At the ML-r2SCAN level, Ag3PoF8 [I-42m] shows a density of states at the Fermi level of 0.46 per eV per atom. According to ML-r2SCAN, TaOs3 [R-3m] has a lowest bare plasma energy over all polarisations of 4.6 eV.